Learned estimates of DFT results for materials that may not exist (not first-principles results):

At the ML-r2SCAN meta-GGA level, La2Ni2SiAs (P-6m2) shows an elastic constant (C11) of 163 GPa.
At the ML-r2SCAN meta-GGA level, YbHf7Zr7SiIr8 (P63/mmc) shows an elastic constant (C11) of 254 GPa.
According to ML-r2SCAN meta-GGA, MgTiSeO6 (P-31c) has an elastic constant (C11) of 326 GPa.
At the ML-r2SCAN meta-GGA level, Sc2PdZn (P4/mmm) shows an elastic constant (C11) of 144 GPa.
According to ML-r2SCAN meta-GGA, SrGe2O5 (P-1) has an elastic constant (C11) of 219 GPa.
At the ML-r2SCAN meta-GGA level, Pd5CSe (P4/mmm) shows an elastic constant (C11) of 201 GPa.
At the ML-r2SCAN meta-GGA level, BaCu2Si2 (I4/mmm) shows an elastic constant (C11) of 149 GPa.
According to ML-r2SCAN meta-GGA, Ir2TiSi (I4/mmm) has an elastic constant (C11) of 350 GPa.
According to ML-r2SCAN meta-GGA, LaMn2InSi4Pd2 (I-4m2) has an elastic constant (C11) of 186 GPa.
At the ML-r²SCAN+U and HSE06 level, ZnCoGa4O8 (R3m) shows an elastic constant (C11) of 331 GPa.
According to ML-r2SCAN meta-GGA, MgRhCuGe2 (I-4m2) has an elastic constant (C11) of 149 GPa.
At the ML-r2SCAN meta-GGA level, TiGa3Ge5Au (P-4m2) shows an elastic constant (C11) of 139 GPa.
According to ML-r2SCAN meta-GGA, RhZnV (F-43m) has an elastic constant (C11) of 220 GPa.
According to ML-r2SCAN meta-GGA, Li2PtV2O7 (C2/c) has an elastic constant (C11) of 103 GPa.
At the ML-r2SCAN meta-GGA level, Ca2ZnAgGe2S2O14 (P-1) shows an elastic constant (C11) of 167 GPa.
At the ML-r2SCAN meta-GGA level, Ti3MnCo4 (Im-3m) shows an elastic constant (C11) of 288 GPa.